# Estimates from a network trained on simulations for possibly hypothetical materials

Within ML-DFT-HSE06, B on Si's site in NaCa2Si3O8(OH) [P-1] (remark: further charges may be stable) is found to have a transition level above valence band (0/-1) of 1.46 eV. Within ML-r2SCAN with HSE06 band edges, a Cl(O) center in orthorhombic NiTe2O5 [Pbcn] (remark: further charges may be stable) is found to have a transition level above valence band (0/-1) of 2.35 eV. A V(Bi) center in orthorhombic Bi24Sb2O41 [P222] was studied in ML-r2SCAN with HSE06 band edges (remark: further charges may be stable), where its transition level above valence band (0/-1) equals 0.79 eV. Within ML-DFT-HSE06, a N(O) center in tetragonal SnSrO3 [I4/mcm] (remark: further charges may be stable) is found to have a transition level above valence band (0/-1) of 2.28 eV. Within ML-r2SCAN+rVV10 with HSE06 band edges, a V(Bi) center in orthorhombic BiCeLiS4 [Imma] (remark: further charges may be stable) is found to have a transition level above valence band (0/-1) of 0.77 eV. Within ML-r2SCAN with HSE06 band edges, a V(F) center in monoclinic Li2PO3F [C2/c] (remark: further charges may be stable) is found to have a transition level above valence band (0/-1) of 5.67 eV. Within ML-r2SCAN+rVV10 with HSE06 band edges, a N(Se) center in monoclinic ScYSe3 [C2/m] (remark: further charges may be stable) is found to have a transition level above valence band (0/-1) of 0.01 eV. A N(S) center in tetragonal BaS3 [P-421m] was studied in ML-r2SCAN+rVV10 with HSE06 band edges (remark: further charges may be stable), where its transition level above valence band (0/-1) equals 1.75 eV. A Mg(Ag) center in monoclinic GaZn2AgSe4 [Cm] was studied in ML-r2SCAN with HSE06 band edges (remark: further charges may be stable), where its transition level above valence band (0/-1) equals 1.33 eV. Within ML-r2SCAN with HSE06 band edges, a N(C) center in rhombohedral Al4C3 [R-3m] (remark: further charges may be stable) is found to have a transition level above valence band (0/-1) of 2.37 eV. A Ca(Al) center in triclinic AlBi7O12 [P-1] was studied in ML-DFT-HSE06 (remark: further charges may be stable), where its transition level above valence band (0/-1) equals 0.41 eV. Within ML-r2SCAN with HSE06 band edges, a N(O) center in cubic CeO2 [Fm-3m] (remark: further charges may be stable) is found to have a transition level above valence band (0/-1) of 1.81 eV.